Estimates, from a fitted model

For each compound: ML-estimated elastic constant C12 [GPa]; ML-estimated melting point [K]
Sr(HO)2 = 29.1 1016
K2Na3ScCl2F14 = 13.4 590
F2 = 3.57 78.0
Pd0.82Mo0.18 intermetallic (Im-3m, No. 229) = 169 1590
Zn0.98Au0.02 intermetallic = 48.2 719
KCl0.56Br0.44 = 7.4 981
Mo3Pb7 intermetallic = 47.1 989
barium potassium manganese fluoride Ba3K3Mn2F13 = 34.8 1142
B0.1C0.9 = 118 2152
NH4Zn2BO3Br2 = 28.9 744
Ti1.55Ni0.45 = 98 1418
cerium nickel aluminum boride Ce3Ni29Al4B10 = 130 1544
rubidium mercury iodide RbHgI2 = 9.4 587
vanadium chromium silicide V0.6Cr0.4Si2 = 57 1795
Ti0.96In0.04Ni1.97 intermetallic = 139 1506
BaCoAl intermetallic = 15.0 981
SiV = 98 1995
Bi0.78Se0.22 = 27.7 720
sodium lutetium fluoride NaLu3F10 = 55 1348
lanthanum silicide LaSi3 = 54 1545
S3Zn = 19.2 795
Ag4Br3Cl = 35.4 698
lithium cadmium fluoride LiCdF3 = 48.1 1099